| crystal | symmetry | theory | remark | result |
|---|---|---|---|---|
| trigonal Ba2KGeIO7 | P3, no. 143 | ML-HSE06 hybrid DFT | - | electronic permittivity 3.17 |
| β-Al1.25In0.5Ga0.25O3/β-Al1.5Ga0.5O3 on β-Al0.25Ga1.75O3(010) | - | an ML model of a dielectric-dependent hybrid+SOC | this method failed a lab check | electron barrier from the first layer into the second 1.14 eV |
| amorphous Se71Zr18P11 oxide | - | ML-r2SCAN+rVV10 | a learned potential made the glass | density 4.15 g/cm³ |
| C12H7BrCl2O3Se | C2/m | ML-r2SCAN+rVV10 | - | hole mass 5.2 m_e |